Properties predicted by machine learning for real and hypothetical materials (not first-principles results)

crystal & symmetry & case & functional & formation energy [eV] \\
\hline
MnZnTe$_{2}$ & #13 & neutral Mn vacancy, Mn-rich growth conditions & ML-r2SCAN & 1.65 \\
AuSnTe & #198 & neutral Au vacancy, Au-rich growth conditions & ML-r2SCAN+rVV10 & 0.90 \\
BeB$_{2}$ & #186 & neutral B vacancy, B-rich growth conditions & ML-r2SCAN & 1.60 \\
UGeO$_{4}$ & #141 & neutral Ge vacancy, Ge-rich growth conditions & ML-r2SCAN+U & 4.38 \\
Yb$_{2}$Ru$_{7}$O$_{18}$ & #2 & neutral O vacancy, O-rich growth conditions & ML-r2SCAN & 2.79 \\
LiRu$_{7}$Rh$_{4}$ & #187 & neutral Rh vacancy, Rh-rich growth conditions & ML-r2SCAN & 1.96 \\
Cu$_{2}$CdGeS$_{4}$ & #121 & neutral Cd vacancy, Cd-rich growth conditions & ML-r2SCAN & 1.95 \\
NdAlO$_{3}$ & #62 & neutral O vacancy, O-rich growth conditions & ML-HSE06 & 6.73 \\